Estimates from a network trained on simulations for possibly hypothetical materials.

- calcium platinum boride (CaPt₆B₄) (P6̄m2, No. 187): ML-DFT (r2SCAN) elastic stiffness constant C13 170 GPa
- SbS₄ (C2/c, No. 15): ML-r²SCAN+rVV10 elastic stiffness constant C13 8 GPa
- In₄Se₃S₂ (C2/m, No. 12): ML-r²SCAN+rVV10 elastic stiffness constant C13 32 GPa
- barium cobalt uranium oxide (BaCoUO₆) (P312, No. 149): ML-r²SCAN+U elastic stiffness constant C13 61 GPa
- Pt₉IrZn₂ intermetallic (P4/mmm, No. 123): ML-DFT (r2SCAN) elastic stiffness constant C13 207 GPa
- Ba₅Ca₉Ge₄N₈ (P1, No. 1): ML-DFT (r2SCAN) elastic stiffness constant C13 28 GPa
- Sc₄VLa₃ intermetallic (I4/mmm, No. 139): ML-DFT (r2SCAN) elastic stiffness constant C13 32 GPa
- scandium iridium aluminum silicide (Sc₃IrAl₃Si₂) (P6̄2m, No. 189): ML-DFT (r2SCAN) elastic stiffness constant C13 74 GPa
- SrCa₃B₂H₂N₄ (Pbcn, No. 60): ML-DFT (r2SCAN) elastic stiffness constant C13 45 GPa
- Hf₃Co₁₃Ni₈Pt₃ intermetallic (C2/m, No. 12): ML-DFT (r2SCAN) elastic stiffness constant C13 127 GPa
- YIn4AgTe2S6 (I4mm): ML-DFT (r2SCAN) elastic stiffness constant C13 29 GPa
- Pd₃Pt₃Sn₂ intermetallic (Pmmm, No. 47): ML-DFT (r2SCAN) elastic stiffness constant C13 160 GPa